# Output of a DFT surrogate (not simulated directly)

Calculations on a (110) slab of Zr2AgSi (zirconium silver silicide) (space group No. 63) with ML-r²SCAN yield a surface energy of 1.6 J/m².
Calculations on a (013) slab of La13Sc3 intermetallic (space group No. 38) with ML-r²SCAN yield a surface energy of 0.8 J/m².
With ML-r²SCAN, we obtain for the (101) surface of BaCo2GeP (space group I41/a) a surface energy of 1.1 J/m².
Calculations on a (106) slab of PtRhSe4 (platinum rhodium selenide) (space group No. 10) with ML-r2SCAN+rVV10 yield a surface energy of 0.7 J/m².